Surrogate-model predictions

* wurtzite ZnO, P–H defect pair (P(O)–H(i)): surrogate HSE (remark: shallow levels aren't counted) transition level below conduction band (+1/0) 1.79 eV
* β-Si3N4 in P6_3/m, no. 176, Be–Y defect pair (Be(Si)–Y(Si)): ML-predicted HSE binding energy (positive if they attract) (between neutral defects) 1.77 eV
* HfSiO4 in I41/amd, F on O's site next to W on Si's site: ML-estimated HSE (remark: shallow levels aren't counted) transition level above valence band (-3/-4) 7.15 eV
* molybdenite (MoS2) in P6_3/mmc, no. 194, Se–Si defect pair (Se(S)–Si(Mo)): estimated HSE (remark: shallow levels aren't counted) transition level above valence band (-1/-2) 0.81 eV
* 4H-SiC, Pt–S defect pair (Pt(Si)–S(Si)): ML-HSE binding energy (positive if they attract) (Pt_Si(-1) + S_Si(+2) → Pt_Si–S_Si(+1)) 1.21 eV
* LiTaO3 in R3c, no. 161, As(i) diffusion, rhombohedral, 3+ charge state: ML-r²SCAN migration barrier 1.85 eV
* ZrSiO4 in I41/amd, I migration by the vacancy mechanism, zircon-type, on O's site, paired with a vacancy of O, charge -1: ML-predicted r²SCAN migration barrier 4.33 eV
* sinoite (Si2N2O), Sr–F defect pair (Sr(Si)–F(i)): estimated HSE binding energy (positive if they attract) (between neutral defects) 2.19 eV
* ZB GaAs, As–P defect pair (As(Ga)–P(As)): ML-estimated HSE binding energy (positive if they attract) (As_Ga(0) + P_As(0) → As_Ga–P_As(0)) 0.44 eV
* HfZrO4 in Pc, C on O's site next to Fe on Hf's site, an ordered alloy: ML-predicted HSE (remark: shallow levels aren't counted) transition level above valence band (+2/+1) 3.19 eV
* cubic Y2O3 in Ia-3, S on O's site next to interstitial O: surrogate HSE (remark: shallow levels aren't counted) transition level above valence band (0/-2) 3.03 eV
* 2H-WS2 in P6_3/mmc, no. 194, I–Se defect pair (I(S)–Se(S)): surrogate HSE binding energy (positive if they attract) (I_S(+1) + Se_S(0) → I_S–Se_S(+1)) -0.09 eV